These calculated values have been blurred a little, so none is exact

crystal	space group	system	method	remark	result
wurtzite aluminum nitride	-	Hf atom occupying an Al lattice site neighboring a Ti atom occupying an Al lattice site	approximate DFT-HSE06	-	Eb (isolated defects minus complex) for EF at the CBM 0.57 eV
SrTiO3	I4/mcm	Cr migration by the interstitial mechanism, tetragonal, charge +2, unpaired electrons: 4	approximate DFT-HSE06	The search reached its limit of time before it had tried every likely hop, so a lower path is likelier than usual; The lowest form's or the saddle's largest moves, in the smaller cell and then in HSE06, add up to over 0.8 Å, so HSE06's value is less sure	three-dimensional migration energy 2.34 eV